Estimates, from a fitted model

Columns: ML-estimated formation enthalpy [eV/atom]; ML-estimated bulk modulus B [gigapascals]; ML-estimated hardness [GPa]
CsSb13 = -0.06, 26.6, 1.20
orthorhombic F4 P4 (#53) = -1.44, 11.2, 2.06
Ca1 Mo6 O13 = -2.18, 179, 12.2
O13 Re2 Se2 = -1.09, 27.9, 3.53
As1 Mg6 O16 Si3 Sm1 = -3.08, 138, 9.3
Mn5Al = -0.14, 114, 5.8
Ga1 H4 N1 O8 S2 = -1.32, 35.0, 2.60
Al1 H4 Mo2 N1 O8 = -1.71, 44.8, 4.19
orthorhombic Ge1 Mn1 Ti1 (#62) = -0.55, 133, 7.9
LiAlH2CO5 = -2.07, 44.4, 3.19
CoTe0.6675S0.2225 = -0.27, 70, 4.08
Fe1 O4 Se1 = -1.18, 55, 4.26
Cr1 O9 Re3 = -1.81, 227, 13.1
Mg5 O2 = -1.59, 73, 3.28
Cl1 Pr3 Re2 S8 = -1.57, 76, 3.56
Gd5 In3 = -0.55, 52, 1.99
Br2 Eu2 O7 = -1.57, 53, 3.64
Ce1 I6 Na1 Rb2 = -1.68, 12.4, 0.62
Ca4Ga6SO16 = -2.58, 84, 5.1
tetragonal F1 Pr1 Se1 (#129) = -3.16, 93, 3.98
BiISe0.5S0.5 = -0.38, 23.4, 0.75
Ge1 W1 = -0.01, 227, 7.5
Cl6 Cs2 Li1 N1 = -1.41, 12.8, 0.63
O3 Rh1 Y1 = -2.50, 195, 13.2
tetragonal Bi1 Cu3 S4 (#121) = -0.29, 71, 1.70
Rb3 Te2 = -1.09, 16.2, 0.60
Cd2Br = -0.47, 28.9, 0.62
Tm2GeO5 = -3.29, 104, 7.5
Y7S = -0.57, 48.1, 1.36
orthorhombic Sn1 Te2 (#62) = -0.21, 28.1, 0.91
Al3 V5 = -0.24, 144, 5.7
Pm-3m Ni3SbBr3 = -0.47, 41.5, 1.91